# A fitted model's guesses for materials that may not exist

ML-r²SCAN predicts that a (100)-oriented surface of RhTaSrBaS6 (#14) has a surface energy of 0.44 J/m².

ML-r²SCAN gives the (101) surface of InGa15Te8Se32 (I-4) a surface energy of 0.28 J/m².